Properties predicted by machine learning for known or invented materials (not first-principles results)

Compound & Method & Remark & Valence offset (film less substrate) [eV] \\
\hline
SiC(110) (F-43m) deposited on cubic CdS(110) & ML-r2SCAN+rVV10 with HSE06 band edges & - & 0.4 \\
trigonal CaMg₂N₂(10-11) deposited on trigonal SiO₂(10-11), coincidence cell 2 & ML-r2SCAN+rVV10 with HSE06 band edges & - & 3.8 \\
defect chalcopyrite ZnIn₂Se₄(001) deposited on monoclinic TaON(100) & ML-r2SCAN+rVV10 with HSE06 band edges & - & 1.8 \\
R-3m KErTe2(10-14) on Cmcm La3TaO7(110) & ML-r2SCAN+rVV10 with HSE06 band edges & 4f levels left out & 2.3 \\
cubic CsH(100) deposited on tetragonal ZnGa₂S₄(100) & ML-r2SCAN+rVV10 with HSE06 band edges & - & 3.0 \\
hexagonal BeO(11-20) deposited on tetragonal BaMoO₄(001) & ML-r2SCAN+rVV10 with HSE06 band edges & - & 0.6 \\
cubic ScPdSb(110) deposited on TiO₂(110) (P4₂/mnm) & ML-r2SCAN+rVV10 with HSE06 band edges & - & 3.2 \\
cation-ordered rock-salt Li₃NbO₄(100) deposited on hexagonal AgCoO₂(10-14) & ML-r2SCAN+rVV10 with HSE06 band edges & - & -1.6 \\